crystal & space group & method & result \\
\hline
Ir$_{5}$P & C2/m & ML-DFT-r2SCAN & fraction of incident sunlight absorbed by an opaque specimen 32 % \\
V$_{3}$Rh & Cmcm & ML-DFT-r2SCAN & hyperbolic bandwidth 0.00 eV \\